Tc3Si on amorphous SiO2 by ML-r2SCAN (remark: a learned potential made the glass; this method failed a lab check) => Φ_m,eff 4.3 eV
LaAl0.75Sc0.25O3/Ba0.5Ca0.5HfO3 on SrTiO3(001) by an ML model of a dielectric-dependent hybrid+SOC (remark: this method failed a lab check) => conduction-band offset (Ba₀.₅Ca₀.₅HfO₃ minus LaAl₀.₇₅Sc₀.₂₅O₃) -0.5 eV
HgC12F23 (P-1), C and Hg on each other's sites, charge: 0 by ML-r2SCAN => E_f (close antisite pair) 3.2 eV
Ca₂Si₄Ga₃(150) surface (Cmce, no. 64) by ML-r2SCAN => γ_surf 0.8 J m-2
Al₄Ba₃S₉ (R32, no. 155) by ML-r2SCAN => modulus of rigidity (G) 18 GPa
TaTiSrKO₆ (P4mm, no. 99) by ML-HSE06 => predicted energy gap 3.3 eV
amorphous Ga–In–Si–Zn–O (14.9 at.% Ga, 11.4 at.% In, 8.3 at.% Si, 4.7 at.% Zn and 60.7 at.% O) by ML-r2SCAN+rVV10 (remark: a learned potential made the glass) => E-modulus 96 GPa
PbF2 (Pnma) by ML-r2SCAN+rVV10 => average electron effective mass 0.9 m0